Neural-network predictions for real and hypothetical materials (not simulated directly)

1. CdCa₃SrO₅ (No. 71): ML-r2SCAN meta-GGA widest phonon gap 0 cm-1
2. SrEuCu2Se2F2 (P-1): ML-r2SCAN+U mean field temperature 5.0 K